Estimated by a model fitted to DFT

According to surrogate r2SCAN+rVV10, MoSi2(101) (I4/mmm) on top of BaMg2Sb2(0001) (P-3m1) (remark: this method failed a lab check: work of separation) has an interface separation energy of 1.45 J/m².
At the surrogate r2SCAN+rVV10 level, ScTaO4(010) (P2/c) on top of SrSb2O6(11-20) (P-31m) shows an interface separation energy of 1.95 J/m².
According to surrogate r2SCAN+rVV10, Ba2Nb5O9(001) (P4/mmm) on top of InSe(0001) (R3m) (remark: this method failed a lab check: work of separation) has an interface separation energy of 0.84 J/m².
At the surrogate r2SCAN+rVV10 level, P4/mbm YB4(001) on Pm-3n Mo3Ga(110) shows an interface separation energy of 4.73 J/m².
At the surrogate r2SCAN+rVV10 level, K(110) on GeO2(0001) (quartz type) (remark: this method failed a lab check: a work of adhesion's change between two substrates) shows a work of interfacial separation per unit area of 0.87 J/m².
According to surrogate r2SCAN+rVV10, YPt3(111) (Pm-3m) on top of La4Ti3O12(0001) (R-3) (remark: this method failed a lab check: work of separation) has an interface separation energy of 2.09 J/m².
At the surrogate r2SCAN+rVV10 level, BaAl2O4(10-10) (P6322) on top of B6O(0001) (R-3m) shows an interface separation energy of 1.97 J/m².
At the surrogate r2SCAN+rVV10 level, Pr(0001) (P63/mmc) on top of Pd3Sn(111) (Pm-3m) shows an interface separation energy of 2.94 J/m².
According to surrogate r2SCAN+rVV10, Rb2CaH4(001) (I4/mmm) on top of BAs(110) (F-43m) has an interface separation energy of 0.3 J/m².
According to surrogate r2SCAN+rVV10, KYS2(10-14) (R-3m) on top of SnTe(110) (Fm-3m) has an interface separation energy of 0.47 J/m².
According to surrogate r2SCAN+rVV10, I4/mmm CaO2(001) on F-43m NdPdBi(100) has an interface separation energy of 2 J/m².
At the surrogate r2SCAN+rVV10 level, Cmcm NbB(010) on Pm-3m CoAl(100) shows an interface separation energy of 5.48 J/m².
At the surrogate r2SCAN+rVV10 level, Ni2In3(0001) (P-3m1) on top of Cs2PbCl6(111) (Fm-3m) (remark: this method failed a lab check: work of separation) shows an interface separation energy of 1.2 J/m².
At the surrogate r2SCAN+rVV10 level, P6/mmm ZrB2(10-11) on Fm-3m CdF2(110) (remark: this method failed a lab check: work of separation) shows an interface separation energy of 1.91 J/m².
According to surrogate r2SCAN+rVV10, ZrSiS(001) (P4/nmm) on top of MoN(10-10) (P63mc) has an interface separation energy of 1.19 J/m².
According to surrogate r2SCAN+rVV10, Pm-3m TlCl(100) on P63/mmc LaSeF(10-10) has an interface separation energy of 0.29 J/m².
According to surrogate r2SCAN+rVV10, ZrSe3(001) (P21/m) on top of NdGaO3(110) (Pnma) has an interface separation energy of 0.44 J/m².
According to surrogate r2SCAN+rVV10, SrPd2(100) (Fd-3m) on top of CoGe2(111) (Cmce) has an interface separation energy of 2.55 J/m².
According to surrogate r2SCAN+rVV10, HfPdSn(100) (F-43m) on top of NaScO2(10-14) (R-3m) has an interface separation energy of 0.76 J/m².
According to surrogate r2SCAN+rVV10, Pb(111) on TiO2(101) (anatase type) (remark: this method failed a lab check: a work of adhesion's change between two substrates) has a work of interfacial separation per unit area of 0.43 J/m².
According to surrogate r2SCAN+rVV10, HfGe2(010) (Cmcm) on top of GaN(10-10) (P63mc) (remark: this method failed a lab check: work of separation) has an interface separation energy of 2.11 J/m².
At the surrogate r2SCAN+rVV10 level, Co2FeAl(110) (Fm-3m) on top of FePt(001) (P4/mmm) shows an interface separation energy of 4.84 J/m².
According to surrogate r2SCAN+rVV10, P-6m2 WC(10-11) on Fm-3m BaF2(111) (remark: this method failed a lab check: work of separation) has an interface separation energy of 1.07 J/m².
According to surrogate r2SCAN+rVV10, HfRu(110) (Pm-3m) on top of RhSi(110) (P213) has an interface separation energy of 4.3 J/m².